These calculated values have been blurred a little, so none is exact.

The approximate HSE06 with spin–orbit coupling data give the electron barrier from the first layer into the second for the junction between GaAs1−xSbx (x = 0.0625) and AlAs on GaAs(001) as 0.30 eV.
System: KTaO3/LaScO3 on LaScO3(001) (remark: this method failed a lab check: barrier for electrons); functional: approximate dielectric-dependent hybrid with spin–orbit coupling; electron barrier from the first layer into the second: 2.3 eV.
If you need the electron barrier from the first layer into the second for GaAs/In0.25Al0.75As0.5P0.5 on GaAs(001), approximate HSE06 with spin–orbit coupling gives 0.29 eV.
Applied to Si0.1875Ge0.75Sn0.0625/Ge on Ge(001), approximate HSE06 with spin–orbit coupling gives the electron barrier from the first layer into the second as -0.36 eV.
Approximate dielectric-dependent hybrid with spin–orbit coupling predicts the electron barrier from the first layer into the second for the junction between BaZrO3 and Sr0.5Pb0.5Zr0.75Sn0.25O3 on Sr0.5Pb0.5Zr0.75Sn0.25O3(001) (remark: this method failed a lab check: barrier for electrons) to be about 0.1 eV.
Evaluating the electron barrier from the first layer into the second for In0.625Al0.375As0.6875P0.3125/In0.375Ga0.625As0.9375P0.0625 on InP(001) with approximate HSE06 with spin–orbit coupling gives -0.35 eV.
The approximate dielectric-dependent hybrid with spin–orbit coupling result for the electron barrier from the first layer into the second of the junction between KNbO3 and SrSnO3 on SrSnO3(001) (remark: this method failed a lab check: barrier for electrons) is 0.66 eV.
For the junction between AlAs and AlxGa1−xAs (x = 0.625) on GaAs(001), approximate HSE06 with spin–orbit coupling gives the electron barrier from the first layer into the second as about 0.2 eV.
For reference, the approximate HSE06 with spin–orbit coupling electron barrier from the first layer into the second for the junction between AlxGa1−xP (x = 0.5) and In0.1875Al0.625Ga0.1875P on AlP(001) is about -0.31 eV.
With exchange and correlation described by approximate HSE06 with spin–orbit coupling, the electron barrier from the first layer into the second for the junction between InxAl1−xAs (x = 0.1875) and AlAs on In0.1875Al0.8125As(110) is -0.09 eV.
Going by approximate HSE06 with spin–orbit coupling, the electron barrier from the first layer into the second for the junction between InP1−xSbx (x = 0.25) and InxGa1−xSb (x = 0.125) on GaSb(001) should be about 0.15 eV.
Within the approximate HSE06 with spin–orbit coupling approximation, the electron barrier from the first layer into the second for the junction between Si0.65625Ge0.21875Sn0.125 and Si on Si0.5Ge0.5(001) takes the value -0.44 eV.
Here the electron barrier from the first layer into the second for the junction between InxGa1−xSb (x = 0.375) and AlxGa1−xSb (x = 0.0625) on Al0.0625Ga0.9375Sb(001) is given by approximate HSE06 with spin–orbit coupling as 0.4 eV.
Applied to In0.625Ga0.375As/GaAs0.6875Sb0.3125 on InP(001), approximate HSE06 with spin–orbit coupling gives the electron barrier from the first layer into the second as about 0.48 eV.
Within approximate HSE06 with spin–orbit coupling, the electron barrier from the first layer into the second for the junction between Si and Si1−xGex (x = 0.21875) on Si0.71875Ge0.28125(001) comes to about 0.20 eV.
In the approximate HSE06 with spin–orbit coupling description of the junction between In0.5625Al0.4375As0.0625P0.9375 and InxGa1−xP (x = 0.75) on GaAs(001), the electron barrier from the first layer into the second is -0.37 eV.
